Surrogate-model predictions

1. TiAlN2 (001) [rock salt (100)] grown on Th (100): ML-estimated r2SCAN+rVV10 work of separation 1.87 J/m²
2. R-3m PdCoO2(0001) on Pnnm In4Se3(010): ML-estimated r2SCAN+rVV10 (remark: this method failed a lab check: work of separation) work of separation 1.48 J/m²